Surrogate-model predictions

AgMg(110) on CeO2(110) (fluorite structure) by ML-predicted r2SCAN+rVV10 (remark: this method failed a lab check: a work of adhesion's change between two substrates) => interfacial cleavage energy 1.58 J m-2
P-3m1 Pr2O2S(0001) on P4/nmm LaOCl(001) by ML-predicted r2SCAN+rVV10 => work of separation (WoS) 0.41 J m-2